Estimates, from a fitted model

Columns: ML-estimated shear wave velocity [km/sec]; ML-estimated thermal expansion coefficient α [10⁻⁶ K⁻¹]; ML-estimated T_m [kelvin]; ML-estimated atomic volume [Å³ per atom]
P-3m1 CaBa2P2 2.24 15.4 1557 32.7
CoHfIn 2.33 10.8 1575 17.38
Ho0.8Tm0.2 1.80 10.9 1577 30.8
Zn0.06Ti2.94AlC2 5.4 8.8 2378 12.78
Fe0.3Co0.7S 2.94 12.2 1358 15.69
SN2 1.78 37.0 283 16.83
C7Cl10B2S5 1.56 30.6 368 21.8
P21/c Cs2Ga2B2S7 1.90 20.6 891 26.3